Estimated by a model fitted to DFT

According to estimated HSE06, Cu at an interstitial site in the first coordination shell of one Cu atom in an interstitial position in low quartz (SiO2) has a reaction energy gain for Cu_i(-1) + Cu_i(+1) → Cu_i–Cu_i(0) of 2.58 eV.